Properties predicted by machine learning for real and hypothetical materials (not simulated directly)

Formula; Space group; Method; Result
Cd2Pb3I6Cl4; P-42m; ML-r2SCAN+rVV10; average electron effective mass 0.61 m₀
orthorhombic LaInO₃(001)/monoclinic ScAl₃N₄(010) [wurtzite (11-20)] interface; -; ML-r2SCAN+rVV10 with HSE06 band edges; valence-band edge of LaInO₃ above that of ScAl₃N₄ -0.91 eV